At the ML-HSE06 level, GeBPO$_{5}$ (space group #143) shows a predicted direct gap E$_{g}$^dir of 5.83 eV. According to ML-HSE06, CdZrTi₂O₇ (space group C2/c) has a predicted direct gap E$_{g}$^dir of 4.61 eV. At the ML-HSE06 level, HfTiSnO5 (space group P-3m1) shows a predicted direct gap E$_{g}$^dir of 3.19 eV. At the ML-r2SCAN+U level, Mn$_{3}$Ge$_{2}$O$_{8}$ (space group #2) shows a predicted direct gap E$_{g}$^dir of 1.32 eV. At the ML-HSE06 level, SnPH$_{13}$C$_{10}$O$_{11}$ (space group #143) shows a predicted direct gap E$_{g}$^dir of 4.88 eV. According to ML-HSE06, SrBeFeAlO$_{5}$ (space group #19) has a predicted direct gap E$_{g}$^dir of 3.90 eV. According to ML-HSE06, IrSbLaF$_{12}$ (space group #9) has a predicted direct gap E$_{g}$^dir of 2.46 eV. According to ML-r2SCAN+rVV10, MgAl$_{4}$Sb$_{4}$S (space group #13) has a predicted direct gap E$_{g}$^dir of 1.24 eV.